Q: What does ML-r²SCAN+rVV10 give for Mg(0001) deposited on MoN(0001) (remark: this method failed a lab check)?
A: The work of separation is 3.0 J/m².

Task: estimate the ML-r²SCAN+rVV10 result for Pt(001) deposited on TiSi(110) (remark: this method failed a lab check).
Answer: work of separation 4.7 J/m²